Estimated by a model fitted to DFT

{"formula": "cubic ZrMo₂ (110) on cubic Nb₃Pt (110)", "xc": "estimated r2SCAN+rVV10", "ideal work of separation (W_sep) [J/m²]": 5.79}
{"formula": "Fm-3m PmPo(100) on P21/c Ag2SiS3(001)", "xc": "estimated r2SCAN+rVV10", "remark": "this method failed a lab check: work of separation", "ideal work of separation (W_sep) [J/m²]": 1.2}
{"formula": "fcc Th (100) on cubic LaRh₂ (100)", "xc": "estimated r2SCAN+rVV10", "ideal work of separation (W_sep) [J/m²]": 3.36}
{"formula": "TaN (101̄0) [P6̄2m] on hexagonal Pt₂B (0001)", "xc": "estimated r2SCAN+rVV10", "ideal work of separation (W_sep) [J/m²]": 4.07}
{"formula": "hexagonal AlB₂ (0001) on cubic Ca (111)", "xc": "estimated r2SCAN+rVV10", "ideal work of separation (W_sep) [J/m²]": 2.67}
{"formula": "tetragonal CaMoO₄ (001) on α-Li₃N (101̄0)", "xc": "estimated r2SCAN+rVV10", "ideal work of separation (W_sep) [J/m²]": 0.79}
{"formula": "hexagonal Re (0001) on tetragonal BiOCl (001)", "xc": "estimated r2SCAN+rVV10", "remark": "this method failed a lab check: work of separation", "ideal work of separation (W_sep) [J/m²]": 0.47}
{"formula": "hexagonal TiB₂ (0001) on tetragonal WSi₂ (110)", "xc": "estimated r2SCAN+rVV10", "ideal work of separation (W_sep) [J/m²]": 5.31}
{"formula": "spinel ZnAl₂S₄ (111) on cubic Rb₂PtCl₆ (111)", "xc": "estimated r2SCAN+rVV10", "ideal work of separation (W_sep) [J/m²]": 0.72}
{"formula": "hexagonal HfB₂ (0001) on cubic NaF (100)", "xc": "estimated r2SCAN+rVV10", "remark": "this method failed a lab check: work of separation", "ideal work of separation (W_sep) [J/m²]": 0.66}
{"formula": "chalcopyrite-type CuPN₂ (101) on tetragonal InGaSb₂ (001) [zincblende (100)]", "xc": "estimated r2SCAN+rVV10", "ideal work of separation (W_sep) [J/m²]": 1.73}
{"formula": "trigonal Hf₂N₂S (0001) on rhombohedral NaScO₂ (0001)", "xc": "estimated r2SCAN+rVV10", "ideal work of separation (W_sep) [J/m²]": 0.5}
{"formula": "trigonal Li₂ZrF₆ (101̄0) on tetragonal FeGa₃ (111)", "xc": "estimated r2SCAN+rVV10", "ideal work of separation (W_sep) [J/m²]": 0.32}
{"formula": "orthorhombic PdSi (101) on orthorhombic Sr₂Si (001)", "xc": "estimated r2SCAN+rVV10", "remark": "this method failed a lab check: work of separation", "ideal work of separation (W_sep) [J/m²]": 1.71}
{"formula": "cubic CoGa (111) on tetragonal BaNb₄O₆ (001)", "xc": "estimated r2SCAN+rVV10", "ideal work of separation (W_sep) [J/m²]": 1.97}
{"formula": "cubic LaNi₂ (100) on monoclinic MgV₂O₆ (101̄)", "xc": "estimated r2SCAN+rVV10", "remark": "this method failed a lab check: work of separation", "ideal work of separation (W_sep) [J/m²]": 2.76}
{"formula": "Nb(110) on SnO(001) (litharge structure)", "xc": "estimated r2SCAN+rVV10", "remark": "this method failed a lab check: a work of adhesion's change between two substrates", "separation work [J/m²]": 1.45}
{"formula": "tetragonal Nb₃B₂ (100) on cubic ZnS (110)", "xc": "estimated r2SCAN+rVV10", "remark": "this method failed a lab check: work of separation", "ideal work of separation (W_sep) [J/m²]": 2.06}
{"formula": "tetragonal Ta₂Ni (110) on orthorhombic Hf₃AlN (010)", "xc": "estimated r2SCAN+rVV10", "ideal work of separation (W_sep) [J/m²]": 4.7}
{"formula": "rhombohedral Y₂C (0001) on rhombohedral AgScO₂ (011̄2)", "xc": "estimated r2SCAN+rVV10", "remark": "this method failed a lab check: work of separation", "ideal work of separation (W_sep) [J/m²]": 3.03}
{"formula": "Pb (001)/rutile-structured SnO₂ (110) interface", "xc": "estimated r2SCAN+rVV10", "remark": "this method failed a lab check: a work of adhesion's change between two substrates", "separation work [J/m²]": 0.98}
{"formula": "hexagonal Hf₅Ge₃ (0001) on rhombohedral Bi₂Se₃ (0001)", "xc": "estimated r2SCAN+rVV10", "remark": "this method failed a lab check: work of separation", "ideal work of separation (W_sep) [J/m²]": 2.58}
{"formula": "hexagonal TiB₂ (101̄1) on cubic BaSnO₃ (110)", "xc": "estimated r2SCAN+rVV10", "remark": "this method failed a lab check: work of separation", "ideal work of separation (W_sep) [J/m²]": 2.89}
{"formula": "rhombohedral NaInSe₂ (101̄4) on hexagonal SrAs (101̄0)", "xc": "estimated r2SCAN+rVV10", "ideal work of separation (W_sep) [J/m²]": 0.95}